compound & symmetry & system & functional & remark & result \\
\hline
Mg4Se3Te & Pmn21 & Ge on Te's site, in the growth that favours it most & ML-r2SCAN+rVV10 with HSE06 band edges & further charges may be stable & ΔH$_f$ (E$_F$ = E$_{VBM}$ + E$_g$/2) 2.41 eV \\
Ag2CdPbS4 & I-42m & Pb on Cd's site, in the growth that favours it most & ML-r2SCAN+rVV10 with HSE06 band edges & further charges may be stable & ΔH$_f$ (E$_F$ = E$_{VBM}$ + E$_g$/2) 0.44 eV \\
RbTmO2 & R-3m & Y on Tm's site, in the growth that favours it most & ML-r2SCAN with HSE06 band edges & further charges may be stable & ΔH$_f$ (E$_F$ = E$_{VBM}$ + E$_g$/2) -0.04 eV \\
Mg$_2$Cd$_3$Se$_5$ & I$\bar{4}$m2, #119 & substitutional Nd on the Cd site & an ML model of the study of a defect (r2SCAN+rVV10, against HSE06's band edges, with one trapped carrier's self-interaction removed) & further charges may be stable & energy of formation of the defect with the Fermi energy at the gap centre, in the growth limit that favours it 0.73 eV \\